Machine-learning estimates for known or invented materials:

ML-r²SCAN run on Ga3Pd2Zr5 in Cmcm, No. 63 finished: atomisation energy per atom = 5.15 eV/atom
ML-r²SCAN+rVV10 run on PtRhAsSiSb in P3m1, No. 156 finished: atomisation energy per atom = 4.98 eV/atom
ML-r²SCAN run on Te2W3O15 in Imm2, No. 44 finished: atomisation energy per atom = 5.24 eV/atom
ML-r²SCAN+rVV10 run on Ga23P10Pb2O10 in Imm2 finished: atomisation energy per atom = 4.05 eV/atom